| Compound | Space group | Method | Remark | Estimated SOC-corrected band gap [eV] |
|---|---|---|---|---|
| Ag40SnSi7O32 | Cm, No. 8 | ML-r2SCANh | - | 1.25 |
| CdCoMnO4 | Imma, No. 74 | ML-r2SCAN+U | - | 0.90 |
| Hf5Gd3Pt | P63/mcm, No. 193 | ML-r2SCAN | - | 0.00 |
| La4Sb2Bi2Ag | C2/m, No. 12 | ML-r2SCAN+rVV10 | - | 0.00 |
| CeZr2N4 | Pnma, No. 62 | ML-HSE06 | - | 1.27 |
| Na9Pu3Si4O20F2 | P2/m | ML-r2SCAN+U | - | 1.28 |
| RuAu3P3 | Pmn21, No. 31 | ML-HSE06 | - | 0.02 |
| Ca3ErPd4 | Im-3m, No. 229 | ML-r2SCAN | 4f levels left out | 0.00 |
| Al3Y5O12 | I-43m, No. 217 | ML-r2SCAN | - | 4.59 |
| Sr23GaU7ReO32 | Cm, No. 8 | ML-r2SCANh | - | 1.06 |
| AgPtGaO4 | Imma, No. 74 | ML-HSE06 | - | 2.34 |
| Sr2Pd3Sb | R-3m, No. 166 | ML-r2SCAN | - | 0.00 |
| ScHf2InP | P3m1 | ML-r2SCAN | - | 0.00 |
| NaTiPtGa | F-43m, No. 216 | ML-HSE06 | - | 1.53 |
| Y18MnMo5O36 | P-1 | ML-r2SCAN+U | - | 1.55 |
| Y2ScSe3 | Cmc21 | ML-r2SCAN+rVV10 | - | 0.01 |